Approximate values: calculated results with some random noise added.

Approximate DFT-HSE06 predicts the migration barrier (in all three dimensions) for vacancy-assisted diffusion of substitutional S on O sites in zircon-type ZrSiO4 (q=+2) to be about 2.91 eV.
If you need the migration barrier (along [0 0 1]) for Ar migration by the interstitial mechanism in Si3N4 (P63/m, β-phase, charge 0), approximate DFT-HSE06 gives about 0.37 eV.
Within the approximate DFT-HSE06 approximation, the migration barrier (along [0 1 0]) for diffusion of interstitial La in ordered crystalline indium gallium zinc oxide (q=+3) (remark: In r2SCAN another form that isn't compact lies up to 0.5 eV below the one that the barrier counts from) takes the value 2.04 eV.
The migration barrier (along [0 0 1]) that approximate DFT-r2SCAN assigns to diffusion of interstitial As in zircon-type hafnium(IV) silicate (q=-1) is about 0.67 eV.
This section concerns vacancy-assisted diffusion of substitutional Cu on Ni sites in fluorite-type nickel disilicide (remark: In r2SCAN the search met a form with two or more host atoms on other elements' sites, 2.9 eV under the path's top), whose migration barrier (in all three dimensions) in approximate DFT-r2SCAN is 3.1 eV.
The approximate DFT-HSE06 functional places the migration barrier (within the (0 0 1) plane) for vacancy-assisted diffusion of substitutional In on Ga sites in gallium mononitride (q=-3) at 2.1 eV.
Using approximate DFT-HSE06, we find that the migration barrier (in all three dimensions) for diffusion of interstitial La in rutile germanium(IV) oxide (q=+3) (remark: r2SCAN's barrier changed by -0.31 eV from the smaller supercell to the larger, so it may not be converged in the cell's size; In r2SCAN a form with the displaced host atom further from the guest, or the host further rearranged, lies up to 0.1 eV below the lowest compact form) is about 2.0 eV.
Estimated migration barrier (in all three dimensions) for diffusion of interstitial H in ordered zinc-blende Si0.5Ge0.5 (q=+1) (approximate DFT-r2SCAN): 0.81 eV.
As for vacancy-assisted diffusion of substitutional In on Rh sites in elemental rhodium, the migration barrier (in all three dimensions) with approximate DFT-r2SCAN comes out at 2.1 eV.
We report the approximate DFT-r2SCAN migration barrier (in all three dimensions) for vacancy-assisted diffusion of substitutional Hf on Ga sites in gallium monoarsenide (q=-2) as about 1.7 eV.
